Machine-learning estimates, not calculations

crystal	theory	remark	interfacial work of separation [J m-2]
Ga(010)/MgSiN2(100)	estimated r²SCAN+rVV10	this method failed its lab check	1.86
film of TiO2(100) [P42/mnm] on tetragonal AgYTe2(100)	estimated r²SCAN+rVV10	-	0.71
film of cubic HoTe(100) on hexagonal TaB2(0001)	estimated r²SCAN+rVV10	-	2.3
film of fcc Ag(110) on tetragonal Tb2O2Te(102)	estimated r²SCAN+rVV10	this method failed a lab check: work of separation	0.98
Sb(0001)/TaN-terminated tungsten carbide-type TaN(10−11)	estimated r²SCAN+rVV10	this method has passed no lab check, and failed one on pairs that react	1.47
film of orthorhombic Zr2Se(110) on fcc Pb(100)	estimated r²SCAN+rVV10	-	2.08
film of orthorhombic LaRh(010) on A-type Nd2O3(0001)	estimated r²SCAN+rVV10	this method failed a lab check: work of separation	0.88
film of perovskite YCrO3(100) on orthorhombic Au2O3(010)	estimated r²SCAN+rVV10	-	2.61
Pt3Sn(111) on MoN(10−11) (δ-MoN structure)	estimated r²SCAN+rVV10	this method has passed no lab check, and failed one on pairs that react	2.74
Fm-3m ZrC(100) on Im-3m Fe(100)	estimated r²SCAN+rVV10	-	2.99
film of cubic TmAu(111) on rhombohedral Bi2Te3(0001)	estimated r²SCAN+rVV10	this method failed a lab check: work of separation	1.85
film of tetragonal Cu2ZnGeSe4(001) on stannite Ag2ZnSnS4(001)	estimated r²SCAN+rVV10	-	1.13
film of CsCl-type TbZn(100) on ε-ZnO2H2(001)	estimated r²SCAN+rVV10	this method failed a lab check: work of separation	2.67
film of cubic Cs2TeCl6(110) on cubic ScNiSb(110)	estimated r²SCAN+rVV10	-	1.46
film of cubic TiRu(111) on tetragonal Ni3P(110)	estimated r²SCAN+rVV10	-	3.89
Pm-3m VTc(110) on I4/m Ti5Te4(100)	estimated r²SCAN+rVV10	-	1.61
film of cubic VH2(111) on fcc Rh(111)	estimated r²SCAN+rVV10	-	3.92
film of hexagonal TaSi2(0001) on L21 Co2MnAl(111)	estimated r²SCAN+rVV10	-	4.71
film of monoclinic CoGe(001) on hexagonal SrIn2P2(0001)	estimated r²SCAN+rVV10	this method failed a lab check: work of separation	2.82
I4/mcm TiSb2(101) on R-3m NaTmS2(10-14)	estimated r²SCAN+rVV10	this method failed a lab check: work of separation	0.68
film of cubic YMg(111) on delafossite PtCoO2(0001)	estimated r²SCAN+rVV10	-	5.76
P4/mmm FePd(001) on I-42m Cu2HgGeS4(001)	estimated r²SCAN+rVV10	this method failed a lab check: work of separation	2.54
film of mullite-type Bi2Al4O9(100) on cubic ZnGa2O4(110)	estimated r²SCAN+rVV10	-	1.24
V(110)/B-terminated YB2(0001)	estimated r²SCAN+rVV10	this method has passed no lab check, and failed one on pairs that react	7.02
film of fcc Al(110) on B20 PdGa(110)	estimated r²SCAN+rVV10	-	3.25
Pm-3m ScPt3(111) on Fm-3m Co(100)	estimated r²SCAN+rVV10	-	4.08
Ce(001)/SrF2(111)	estimated r²SCAN+rVV10	this method failed a lab check: a work of adhesion's change between two substrates	0.71
CoAl(110)/Ti-terminated Ti5Si3(0001)	estimated r²SCAN+rVV10	this method has passed no lab check, and failed one on pairs that react	3.12
film of trigonal Cs2PtC2(10-10) on ilmenite-type CaSnO3(10-14)	estimated r²SCAN+rVV10	-	0.35
Pnma ZrGe(001) on Fm-3m Au(111)	estimated r²SCAN+rVV10	-	2.26
Fd-3m HfW2(100) on F-43m ZnTe(100)	estimated r²SCAN+rVV10	this method failed a lab check: work of separation	2.39
film of cubic LaPb3(110) on cubic Ni3Ge(110)	estimated r²SCAN+rVV10	-	3.05